Rough figures, taken from calculations and perturbed at random.

Entry for Re migration by the vacancy mechanism in Ni (Fm-3m, fcc, on Ni's site, paired with a vacancy of Ni): approximate r²SCAN vacancy formation energy E_f = 1.59 eV.
As for the yttrium-silicon pair (Y_Al–Si_Al) in alpha-Al2O3 (R-3c), the metastable E_c − ε(1+/0) with approximate HSE06 comes out at 0.7 eV.
In the approximate r2SCAN+rVV10 description of Pm-3m SrTiO3(100) on C2/m As2Te3(100), the work of separation per unit area is about 0.44 J/m2.
The minimum segregation energy obtained with approximate r²SCAN for the Ru(Cu) alloy at 700 K is -0.84 eV.
